Estimates from a network trained on simulations for known or invented materials (not calculations)

We ran ML-r²SCAN on Sr2C5N8 in Pmn2_1 and found that its highest electromechanical coupling k² in the thickness-shear mode is 1.0 %.

When Y3AgSnSe7 in P6_3 is calculated with ML-r2SCAN+rVV10 and r2SCAN, the highest electromechanical coupling k² in the thickness-shear mode is 9.6 %.

We ran ML-r2SCAN+U and HSE06 on CsRhCr4O8 in Cm and found that its highest electromechanical coupling k² in the thickness-shear mode is 0.7 %.

When AgBiPtS4 in I-4 is calculated with ML-r²SCAN, the highest electromechanical coupling k² in the thickness-shear mode is 7.2 %.

We ran ML-r²SCAN on BaSrNbSbN2O4 in Pc and found that its highest electromechanical coupling k² in the thickness-shear mode is 4.3 %.

We ran ML-r²SCAN on HfCrRuAl in F-43m and found that its highest electromechanical coupling k² in the thickness-shear mode is 0.4 %.

When Sr9Ca3Te4S8 in R3 is calculated with ML-r²SCAN, the highest electromechanical coupling k² in the thickness-shear mode is 0.2 %.

We ran ML-r2SCAN+rVV10 and r2SCAN on CrAlS3 in Cmc2_1 and found that its highest electromechanical coupling k² in the thickness-shear mode is 0.8 %.

We ran ML-r²SCAN on CdAl2GeO3N2 in P2_12_12_1 and found that its highest electromechanical coupling k² in the thickness-shear mode is 1.2 %.

When CdBeS2 in I-42d is calculated with ML-r²SCAN, the highest electromechanical coupling k² in the thickness-shear mode is 0.9 %.

When WSeBr4 in I4 is calculated with ML-r2SCAN+rVV10 and r2SCAN, the highest electromechanical coupling k² in the thickness-shear mode is 3.2 %.

We ran ML-r2SCAN+rVV10 and r2SCAN on Cd4Se3Te in Pmn2_1 and found that its highest electromechanical coupling k² in the thickness-shear mode is 2.4 %.

When Zn12TiGe5O24 in P1 is calculated with ML-r²SCAN, the highest electromechanical coupling k² in the thickness-shear mode is 1.4 %.

When Sr3CaNi2W2O12 in P1 is calculated with ML-r2SCAN+U and HSE06, the highest electromechanical coupling k² in the thickness-shear mode is 0.7 %.

We ran ML-r²SCAN on CrNbO4 in Pnc2 and found that its highest electromechanical coupling k² in the thickness-shear mode is 6.8 %.

When KRhSeS in R3m is calculated with ML-r2SCAN+rVV10 and r2SCAN, the highest electromechanical coupling k² in the thickness-shear mode is 1.3 %.

When AlRuSbO6 in P4_2nm is calculated with ML-r2SCAN and HSE06, the highest electromechanical coupling k² in the thickness-shear mode is 0.1 %.

When Na2HgSn2S6 in Cc is calculated with ML-r²SCAN, the highest electromechanical coupling k² in the thickness-shear mode is 9.1 %.

We ran ML-r²SCAN on MoIrAs in F-43m and found that its highest electromechanical coupling k² in the thickness-shear mode is 0.4 %.

When ZnAlGaTeS3 in P1 is calculated with ML-r2SCAN+rVV10 and r2SCAN, the highest electromechanical coupling k² in the thickness-shear mode is 1.0 %.

We ran ML-r2SCAN+rVV10 and r2SCAN on AlPSe3S in P1 and found that its highest electromechanical coupling k² in the thickness-shear mode is 0.8 %.

We ran ML-r2SCAN+U and HSE06 on Ba3CaNi2W2O12 in P1 and found that its highest electromechanical coupling k² in the thickness-shear mode is 0.6 %.

When Ga3AlSe4 in P63mc is calculated with ML-r2SCAN+rVV10 and r2SCAN, the highest electromechanical coupling k² in the thickness-shear mode is 0.1 %.

We ran ML-r2SCAN+rVV10 and r2SCAN on Ga2SiS5 in Cmc2_1 and found that its highest electromechanical coupling k² in the thickness-shear mode is 1.1 %.